These calculated values have been blurred a little, so none is exact

* wurtzite ZnO, C atom at an interstitial site in the +2 charge state: approximate r2SCAN migration barrier (within the (0 0 1) plane) 1.39 eV
* Ge, F interstitial [-1], diamond-cubic: approximate HSE06 migration barrier (in all three dimensions) 0.92 eV
* InP [F-43m], interstitial Sn diffusion, zinc-blende, charge 0: approximate r2SCAN migration energy (in all three dimensions) 0.98 eV
* Si [Fd-3m], N migration by the vacancy mechanism, diamond-cubic, on Si's site, paired with a vacancy of Si, charge 0, unpaired electrons: 1: approximate r2SCAN (remark: The program warned of excitonic_instability at the lowest form or on the highest hop, so an electronic state may not be the lowest) migration barrier (in all three dimensions) 3.05 eV
* Ag, vacancy-mediated vanadium diffusion on the silver sublattice: approximate r2SCAN meta-GGA migration barrier in all three dimensions 0.54 eV
* LaAlO3 [R-3c], interstitial Na diffusion, rhombohedral, charge +1: approximate HSE06 migration enthalpy (in all three dimensions) 1.2 eV
* Ga2O3, +1 state of the interstitial Li atom, β-phase: approximate HSE06 hopping barrier for long-range diffusion (along [0 1 0]) 0.28 eV
* BN [F-43m], migration of interstitial helium, zinc-blende, charge 0: approximate HSE06 diffusion barrier (in all three dimensions) 2.03 eV
* fluorite CaF2, K in interstitial configuration [+1]: approximate r2SCAN activation energy for migration (in all three dimensions) 2.41 eV
* GaSb [F-43m], vanadium migration by the interstitial mechanism, zinc-blende, charge +2, unpaired electrons: 3: approximate r²SCAN migration barrier (in all three dimensions) 1.1 eV
* HfO2, Zr(i) in the +4 charge state, monoclinic: approximate r2SCAN migration energy (along [1 0 0]) 1.98 eV
* zinc-blende CdTe, Mo on interstitial sites with charge +1, unpaired electrons: 5: approximate r2SCAN diffusion barrier (in all three dimensions) 0.3 eV